crystal & space group & theory & ε$_{s}$ \\
\hline
Na$_{2}$Zn(TaO$_{4}$)$_{2}$·2H$_{2}$O & #2 & ML-r²SCAN & 11.4 \\